# Output of a DFT surrogate (not calculations)

compound & theory & remark & valence band offset E$_v$(film) − E$_v$(substrate) [eV] \\
\hline
Mg$_2$SiO$_4$(010) (Pnma) on top of MgAl$_2$C$_2$(10$\bar{1}$1) (P$\bar{3}$m1) & ML-r2SCAN+rVV10 with HSE06 band edges & - & -4.21 \\
SrBi$_2$O$_4$(100) (C2/m) on top of MgAl$_2$O$_4$(111) (Fd$\bar{3}$m) & ML-r2SCAN+rVV10 with HSE06 band edges & - & 0.46 \\
P$_2$O$_5$(100) (Pnma) on top of ZnS(110) (F$\bar{4}$3m) & ML-r2SCAN+rVV10 with HSE06 band edges & - & -4.94 \\
Fd-3m Co3O4(100) on Fm-3m NaCl(100) & ML-r2SCAN+rVV10 with HSE06 band edges & - & 1.61 \\
F-43m BAs(110) on P21/m HfS3(001) & ML-r2SCAN+rVV10 with HSE06 band edges & - & 1.15 \\
SnO$_2$(100) (P4$_2$/mnm) on top of PbSe(111) (Fm$\bar{3}$m) & ML-r2SCAN+rVV10 with HSE06 band edges & - & -3.52 \\
R-3m TlBiS2(0001) on Fm-3m CaO(100) & ML-r2SCAN+rVV10 with HSE06 band edges & - & 1.38 \\
BaSe(100) (Fm$\bar{3}$m) on top of TeO$_3$(01$\bar{1}$2) (R$\bar{3}$c) & ML-r2SCAN+rVV10 with HSE06 band edges & - & 2.47 \\
P41212 SiO2(100) on I4/mmm Ca4P2O(101) & ML-r2SCAN+rVV10 with HSE06 band edges & - & -4.14 \\
I41/a BaWO4(001) on Pnma YScO3(001) & ML-r2SCAN+rVV10 with HSE06 band edges & - & -1.81 \\
P3121 Te(10-10) on R-3m SnSb2Te4(0001) & ML-r2SCAN+rVV10 with HSE06 band edges & - & 0.06 \\
ZnAs(010) (Pbca) on top of CaS(100) (Fm$\bar{3}$m) & ML-r2SCAN+rVV10 with HSE06 band edges & - & 1.65 \\
SiO$_2$(10$\bar{1}$0) (P3$_2$21) on top of SrSb$_2$O$_6$(11$\bar{2}$0) (P$\bar{3}$1m), lattice match 3 & ML-r2SCAN+rVV10 with HSE06 band edges & - & -0.02 \\
MgF$_2$(101) (P4$_2$/mnm) on top of Gd$_2$Sn$_2$O$_7$(110) (Fd$\bar{3}$m) & ML-r2SCAN+rVV10 with HSE06 band edges & 4f levels left out & -2.74 \\
Pnnm OsAs2(001) on P-4m2 InGaP2(112) [zincblende (110)] & ML-r2SCAN+rVV10 with HSE06 band edges & - & 0.20 \\
TlBr(100) (Pm$\bar{3}$m) on top of BaTiO$_3$(11$\bar{2}$0) (R3m) & ML-r2SCAN+rVV10 with HSE06 band edges & - & 1.54 \\
Fm-3m LaN(100) on Fd-3m C(110), fit 3 & ML-r2SCAN+rVV10 with HSE06 band edges & - & 1.34 \\
ScN(100) (Fm$\bar{3}$m) on top of GaSe(0001) (P6$_3$/mmc) & ML-r2SCAN+rVV10 with HSE06 band edges & - & 1.26 \\
MgS(100) (Fm$\bar{3}$m) on top of BaCO$_3$(100) (Pnma) & ML-r2SCAN+rVV10 with HSE06 band edges & - & 1.97 \\
LaOCl(001) (P4/nmm) on top of LaRhO$_3$(001) (Pnma), lattice match 3 & ML-r2SCAN+rVV10 with HSE06 band edges & - & -1.94 \\
Ba$_2$ZnBi$_2$(011) (Ibam) on top of GeSe(100) (Pnma), lattice match 2 & ML-r2SCAN+rVV10 with HSE06 band edges & - & 0.97 \\
Zr$_3$GeO$_8$(001) (I$\bar{4}$2m) on top of TiS$_3$(001) (P2$_1$/m) & ML-r2SCAN+rVV10 with HSE06 band edges & - & -2.57 \\
LiOH(001) (P4/nmm) on top of BaO(100) (Fm$\bar{3}$m), lattice match 2 & ML-r2SCAN+rVV10 with HSE06 band edges & - & -2.36 \\
ZrO$_2$(100) (P4$_2$/nmc) on top of ZnGeN$_2$(01$\bar{1}$2) (R$\bar{3}$m) & ML-r2SCAN+rVV10 with HSE06 band edges & - & -2.04 \\
Pnma GdAlO3(100) on F-43m YNiBi(110) & ML-r2SCAN+rVV10 with HSE06 band edges & 4f levels left out & -4.49 \\
Fm-3m Ba2MgWO6(100) on P63/mmc WSe2(0001) & ML-r2SCAN+rVV10 with HSE06 band edges & - & -1.21 \\
Li$_3$NbO$_4$(100) (I$\bar{4}$3m) on top of ZnCr$_2$O$_4$(100) (Fd$\bar{3}$m) & ML-r2SCAN+rVV10 with HSE06 band edges & - & -0.08 \\
C2/c ZnSiO3(100) on I4/m Ba2CaWO6(112) & ML-r2SCAN+rVV10 with HSE06 band edges & - & -0.74 \\
P63/mmc WS2(0001) on R-3m Sr3V2O8(0001) & ML-r2SCAN+rVV10 with HSE06 band edges & - & 0.36 \\
RbI(110) (Fm$\bar{3}$m) on top of BaHfN$_2$(001) (P4/nmm) & ML-r2SCAN+rVV10 with HSE06 band edges & - & -2.86 \\
BN(0001) (P6$_3$/mmc) on top of GaAs(100) (F$\bar{4}$3m), lattice match 2 & ML-r2SCAN+rVV10 with HSE06 band edges & - & -2.49 \\
ZrO$_2$(111) (P2$_1$/c) on top of GaP(100) (F$\bar{4}$3m) & ML-r2SCAN+rVV10 with HSE06 band edges & - & -3.29 \\